Estimates for ideal, clean interfaces

- P63/mmc Co(0001) on Fd-3m LuIr2(111): surrogate r2SCAN+rVV10 work of interfacial separation 3.8 J/m^2
- CaO<sub>2</sub>(001) (I4/mmm)/MgF<sub>2</sub>(100) (P4<sub>2</sub>/mnm): surrogate r2SCAN+rVV10 work of interfacial separation 0.3 J/m^2
- I4/mmm Ba2PbO4(110) on R-3m RbLuO2(0001): surrogate r2SCAN+rVV10 work of interfacial separation 0.5 J/m^2
- Pt<sub>2</sub>Ge(11-21) (P-62m)/MnTiO<sub>3</sub>(01-12) (R-3): surrogate r2SCAN+rVV10 (remark: this method failed a lab check: work of separation) work of interfacial separation 1.4 J/m^2
- I4/mcm Nb5Si3(110) on I-4 Ti3Ge(110): surrogate r2SCAN+rVV10 work of interfacial separation 4.2 J/m^2
- W(110) on Ca-ended CaTiO3(010) (orthorhombic perovskite structure): surrogate r2SCAN+rVV10 (remark: this method failed a lab check: a work of adhesion's change between two substrates) work of separation (WoS) 1.5 J/m^2
- C2/c Y2SiO5(11-1) on R-3m KLaTe2(0001): surrogate r2SCAN+rVV10 work of interfacial separation 0.7 J/m^2
- TmTl(111) (Pm-3m)/MnPS<sub>3</sub>(001) (C2/m): surrogate r2SCAN+rVV10 (remark: this method failed a lab check: work of separation) work of interfacial separation 1.4 J/m^2
- CdS(0001)B (P6<sub>3</sub>mc)/InP(111)B (F-43m): surrogate r2SCAN+rVV10 work of interfacial separation 0.9 J/m^2
- Fm-3m InTe(111) on Cccm SrGa2Te4(010): surrogate r2SCAN+rVV10 (remark: this method failed a lab check: work of separation) work of interfacial separation 0.5 J/m^2
- SrTl(100) (Pm-3m)/BaTe<sub>3</sub>(001) (P-42<sub>1</sub>m): surrogate r2SCAN+rVV10 (remark: this method failed a lab check: work of separation) work of interfacial separation 2.2 J/m^2
- P63/mmc Re(0001) on Fm-3m Fe3Al(100): surrogate r2SCAN+rVV10 work of interfacial separation 4.8 J/m^2
- SiTe<sub>2</sub>(0001) (P-3m1)/LuMg(110) (Pm-3m): surrogate r2SCAN+rVV10 work of interfacial separation 2.1 J/m^2
- Fd-3m ZrW2(100) on Pnma Cr3C2(001): surrogate r2SCAN+rVV10 work of interfacial separation 5.4 J/m^2
- IrSi(101) (Pnma)/RuAl<sub>2</sub>(101) (Fddd): surrogate r2SCAN+rVV10 (remark: this method failed a lab check: work of separation) work of interfacial separation 3.7 J/m^2
- Ag(110) (Fm-3m)/Sc<sub>2</sub>S<sub>3</sub>(001) (Fddd): surrogate r2SCAN+rVV10 (remark: this method failed a lab check: work of separation) work of interfacial separation 0.9 J/m^2
- YAg(111) (Pm-3m)/TiRe(110) (Pm-3m): surrogate r2SCAN+rVV10 work of interfacial separation 3.2 J/m^2
- MoC(11-20) (P-6m2)/CsAgO(110) (I4/m): surrogate r2SCAN+rVV10 (remark: this method failed a lab check: work of separation) work of interfacial separation 1.1 J/m^2
- Hf<sub>5</sub>Al<sub>3</sub>N(0001) (P6<sub>3</sub>/mcm)/Hf(0001) (P6<sub>3</sub>/mmc): surrogate r2SCAN+rVV10 work of interfacial separation 3.9 J/m^2
- As(0001) (R-3m)/Zr<sub>3</sub>AlN(021) (Cmcm): surrogate r2SCAN+rVV10 work of interfacial separation 2 J/m^2
- Ca<sub>3</sub>WO<sub>6</sub>(010) (P2<sub>1</sub>/c)/CaSnO<sub>3</sub>(001) (Pnma): surrogate r2SCAN+rVV10 work of interfacial separation 2.7 J/m^2
- LaCd(100) (Pm-3m)/CaCd<sub>2</sub>Sb<sub>2</sub>(0001) (P-3m1): surrogate r2SCAN+rVV10 (remark: this method failed a lab check: work of separation) work of interfacial separation 1.8 J/m^2
- Fm-3m Al(111) on P-3m1 ZrS2(0001): surrogate r2SCAN+rVV10 (remark: this method failed a lab check: work of separation) work of interfacial separation 0.6 J/m^2
- HoS(100) (Fm-3m)/ZrH<sub>2</sub>(112) (I4/mmm): surrogate r2SCAN+rVV10 work of interfacial separation 1.4 J/m^2